Task: estimate the ML-r2SCAN meta-GGA result for intermetallic LaCu9Pb2 (R-3m).
Answer: interband ε2 at 1.5 eV 29.0

Task: estimate the ML-r2SCAN meta-GGA result for CrAs2 (C2/c).
Answer: spin polarization at the Fermi level 13 %

Q: What does ML-r2SCAN+SOC give for barium strontium aluminum arsenide (Ba2SrAl2As4) (C2/m)?
A: The spin splitting ΔEVB is 0.00 meV.

Q: What does ML-r2SCAN meta-GGA give for lithium strontium bromide (Li4SrBr6) (Cmcm)?
A: The electron density-of-states effective mass is 1.27 m_e.